Estimates for ideal, clean interfaces

ML-estimated r2SCAN+rVV10 gives rhombohedral IrF3(01-12) with a WC-type MoP(0001) overlayer (remark: this method failed a lab check: work of separation) a work of interfacial separation of 3.01 J/m². ML-estimated r2SCAN+rVV10 predicts that P63mc GaN(0001)A on Fd-3m Si(111) has a work of interfacial separation of 3.09 J/m². ML-estimated r2SCAN+rVV10 predicts that cubic BaF2(111) with an orthorhombic ScGe2(021) overlayer (remark: this method failed a lab check: work of separation) has a work of interfacial separation of 0.52 J/m². ML-estimated r2SCAN+rVV10 predicts that tetragonal Rb2HgO2(101) with a monoclinic HfTe3(001) overlayer (remark: this method failed a lab check: work of separation) has a work of interfacial separation of 0.26 J/m². ML-estimated r2SCAN+rVV10 predicts that fcc Ag(111) with a cubic CoSi(100) overlayer has a work of interfacial separation of 2.24 J/m². ML-estimated r2SCAN+rVV10 predicts that P63/mmc NbSe2(0001) on Pm-3m HoHg(111) has a work of interfacial separation of 2.27 J/m². ML-estimated r2SCAN+rVV10 predicts that bcc Nb(111) with an orthorhombic V3B4(112) overlayer has a work of interfacial separation of 4.47 J/m². ML-estimated r2SCAN+rVV10 gives hexagonal Sm(0001) with a cubic LaRu2(111) overlayer a work of interfacial separation of 2.47 J/m².